Approximate values from a learned model for materials that may not exist (not calculations):

| crystal | space group | theory | result |
|---|---|---|---|
| MnAl16FePt6 | Pm | ML-DFT-r2SCAN | solar absorptivity of the opaque material 43 % |
| Ra3(BF4)F5 | P21/c | ML-r²SCAN+rVV10 and r²SCAN | ωLO,max 1003 cm^-1 |
| Ti3In2Al | Immm | ML-DFT-r2SCAN | N(EF) 0.57 per eV per atom |
| RuAgGe2 | Pnma | ML-DFT-r2SCAN | solar absorptivity of the opaque material 52 % |
| Mn5In2Cu2Si12Ni3 | P3m1 | ML-DFT-r2SCAN | absorption cross section per particle volume (C_abs/V) for a small sphere immersed in water, 700 to 1350 nm 4.6 μm²/μm³ |
| CuS4NH3I | P-1 | ML-r²SCAN + spin-orbit coupling | linear spin-splitting coefficient of the conduction band 0.000 eV Å |
| Sr5Pb3Cl | C2/m | ML-DFT-r2SCAN | cohesive energy Ec including the spin-orbit interaction 2.9 eV per atom |
| Mn16OsCu15 | P4/mmm | ML-DFT-r2SCAN | magnetisation μ0M 0.00 T |